Surrogate-model predictions

ML-HSE06 gives C on Al's site next to Mn on Al's site in alpha-Al2O3 (remark: shallow levels aren't counted) a transition level for -4/-5 relative to the VBM of 7.06 eV. ML-predicted HSE06 gives a K_i interstitial paired with an O interstitial in wurtzite GaN a binding energy (positive if they attract) (K_i(+1) + O_i(-2) → K_i–O_i(-1)) of 1.44 eV. estimated HSE06 predicts that the In_Mg-Mg_i complex in periclase (MgO) (remark: shallow levels aren't counted) has a transition level above valence band (+1/0) of 5.92 eV. surrogate HSE06 predicts that As substituting In and migrating via a In vacancy carrying total charge -1 in bixbyite In2O3 has a diffusion barrier of 2.6 eV. estimated HSE06 predicts that one Ag atom in place of a host Si atom as a nearest neighbour of Sb at a site normally held by Si in alpha-quartz SiO2 has a binding energy for all-neutral constituents of 4.57 eV. ML-predicted HSE06 predicts that interstitial Cr next to interstitial N in monoclinic HfO2 has a binding energy (positive if they attract) (Fermi level at the host's own trapped hole's level) of -2.15 eV. ML-HSE06 predicts that the Fe_i defect as a nearest neighbour of the F_O substitutional defect in HfZrO4 (space group Pc) (an ordered alloy) has an energy released by the reaction F_O(-1) + Fe_i(-2) → F_O–Fe_i(-3) of 0.79 eV. surrogate HSE06 gives As on O's site next to Fe on Si's site in orthorhombic Si2N2O (remark: shallow levels aren't counted) a -1/-2 ionization level above the VBM of 4.11 eV.